Surrogate-model predictions

Formula & Theory & Remark & Ideal work of separation [J/m^2] \\
\hline
film of BP (111)B on cubic GaN (110) & ML-r2SCAN+rVV10 & - & 1.55 \\
film of GeSe (100) on FeF$_2$ (101) & ML-r2SCAN+rVV10 & - & 0.47 \\
P6/mmm YCo5(10-10) on Pm-3m SrTiO3(100) & ML-r2SCAN+rVV10 & this method failed a lab check: work of separation & 2.29 \\
film of MgAu (110) on rhombohedral Ga$_2$O$_3$ (10-11) & ML-r2SCAN+rVV10 & this method failed a lab check: work of separation & 1.92 \\
Fm-3m HoS(100) on P63/mmc GaSe(0001) & ML-r2SCAN+rVV10 & this method failed a lab check: work of separation & 0.56 \\
film of TmAu (110) on Cr (110) & ML-r2SCAN+rVV10 & - & 2.86 \\
film of Ni (100) on Bi$_2$Al$_4$O$_9$ (001) & ML-r2SCAN+rVV10 & this method failed a lab check: work of separation & 1.15 \\
film of RbNdO$_2$ (0001) on MnTe (0001) & ML-r2SCAN+rVV10 & - & 0.37 \\
I4/mcm Ta2Ni(211) on Fm-3m Rh2P(111) & ML-r2SCAN+rVV10 & - & 4.61 \\
film of TiSb$_2$ (101) on Ag$_2$MoO$_4$ (110) & ML-r2SCAN+rVV10 & this method failed a lab check: work of separation & 1.56 \\
film of ZrH$_2$ (101) on ZrSi$_2$ (001) & ML-r2SCAN+rVV10 & - & 2.17 \\
film of ZrW$_2$ (110) on NbIr (110) & ML-r2SCAN+rVV10 & - & 5.21 \\
SiO2(001) (I-42d)/hexagonal BaNiO3(11-20) interface & ML-r2SCAN+rVV10 & - & 2.67 \\
film of Mn$_5$Ge$_3$ (10-10) on ZrTe$_3$ (001) & ML-r2SCAN+rVV10 & - & 0.91 \\
film of Nb$_3$S$_4$ (11-20) on TaRu (110) & ML-r2SCAN+rVV10 & - & 2.5 \\
film of Ta$_2$AlC (0001) on NaN$_3$ (11-20) & ML-r2SCAN+rVV10 & this method failed a lab check: work of separation & 0.82 \\
film of Nb$_3$Te$_4$ (10-10) on Li$_3$P (0001) & ML-r2SCAN+rVV10 & this method failed a lab check: work of separation & 0.95 \\
film of CoSn$_2$ (100) on ScPd$_3$ (111) & ML-r2SCAN+rVV10 & - & 2.37 \\
film of Ti$_2$GaC (0001) on YB$_4$ (100) & ML-r2SCAN+rVV10 & - & 3.14 \\
film of B$_{13}$C$_2$ (01-12) on CaTiO$_3$ (010) & ML-r2SCAN+rVV10 & this method failed a lab check: work of separation & 3.42 \\
Pm-3m LaSn3(111) on P42/mnm MoO2(001) & ML-r2SCAN+rVV10 & - & 1.42 \\
film of LaMg (110) on ScPd$_3$ (111) & ML-r2SCAN+rVV10 & - & 2.78 \\
film of YI$_3$ (0001) on cubic ZnS (111)B & ML-r2SCAN+rVV10 & - & 0.26 \\
film of MgPdF$_6$ (01-12) on Ca$_3$Ti$_2$O$_7$ (110) & ML-r2SCAN+rVV10 & - & 1.21 \\